Surrogate-model predictions for materials that may not exist (not simulated directly).

monoclinic CaCo₂O₄(100) surface in C2, No. 5
functional: ML-r2SCAN+rVV10
specific surface energy: 1.50 J m⁻²

monoclinic Mg₃ZnSb₂N₆ in P2₁, No. 4
functional: ML-r2SCAN+rVV10
shear modulus μ: 64 GPa

BaSi7P10 in P1, Si vacancy
functional: ML-r2SCAN with HSE06 band edges
remark: further charges may be stable
(0/-) charge transition level above the VBM: 1.06 eV

Ag(Mg) alloy at 800 K
functional: ML-DFT-r2SCAN
Gibbs free energy of grain boundary segregation: -0.13 eV

monoclinic Ba₆Y₂Ga₄O₁₅(101) surface in P2/c, No. 13
functional: ML-DFT-r2SCAN
ionization potential (IP): 4.30 eV

orthorhombic Ag₃Sb(010) surface in Pmmn, No. 59
functional: ML-DFT-r2SCAN
work function Φ: 4.44 eV

HgMgS (Hg content 6.25%)/AlGaAs (Al content 56.25%), strained to GaAs (001)
functional: ML-HSE06+SOC
remark: this method failed a lab check
VBM of Hg₀.₀₆₂₅Mg₀.₉₃₇₅S relative to Al₀.₅₆₂₅Ga₀.₄₃₇₅As: -2.04 eV

tetragonal CdP₂(001) surface in P4₃2₁2, No. 96, from the bulk band edges
functional: ML-DFT-r2SCAN
ionization potential (IP): 4.83 eV